Estimates, from a fitted model

# ML-estimated maximum zone-centre phonon frequency [THz]
Pt<sub>3</sub>HgRb<sub>8</sub>Cl<sub>22</sub> is 10
AgYGe is 6.4
BaRu<sub>4</sub>As<sub>12</sub> is 9.1
HfZn<sub>2</sub>O<sub>4</sub> is 21
ScO2 (space group P42/mnm) is 26
K<sub>3</sub>AsS<sub>8</sub> is 14
La<sub>4</sub>Hf<sub>6</sub>TmN<sub>13</sub> is 22
Nd0.16TiFeBi0.84PbO6 is 21
NaTi<sub>0.75</sub>Ru<sub>0.25</sub>Si<sub>2</sub>O<sub>6</sub> is 32
Er6CoS2 (space group P-62m) is 7.4
Na<sub>2</sub>O<sub>2.3</sub>Te<sub>0.7</sub> is 20
YF0.192H1.728 is 37
SbAsI<sub>4</sub>Br<sub>6</sub> is 8.8
Ba0.13Sr0.87MoO4 is 27
K2NaFeF6 (space group Fm-3m) is 16
CuCo<sub>2</sub>O<sub>3.34</sub>Se<sub>0.66</sub> (space group No. 227) is 21
FeEu<sub>2</sub>H<sub>6</sub> is 47
SnLiS<sub>2</sub> is 10.0
Ca2Hg5Zn2 is 5.3
VNaRb<sub>2</sub>O<sub>4</sub> is 26
lithium orthotitanate (Li<sub>4</sub>TiO<sub>4</sub>) is 23
Cd<sub>0.2</sub>Fe<sub>1.8</sub>GeO<sub>4</sub> is 23
Al<sub>3</sub>Na<sub>7</sub>Se<sub>8</sub> is 12
As<sub>0.55</sub>Sb<sub>1.45</sub>O<sub>3</sub> is 24
Ga<sub>3</sub>ScY (space group No. 167) is 7.9
CoC2 is 30
Al3BiB4S12 is 29
MgBa<sub>3</sub>O<sub>4</sub> is 15
CdCs<sub>4</sub>I<sub>6</sub> is 3.7
SiV<sub>3</sub>N is 20
TmGe2Rh2 is 9.0
Hg<sub>2</sub>H<sub>3</sub>Br is 44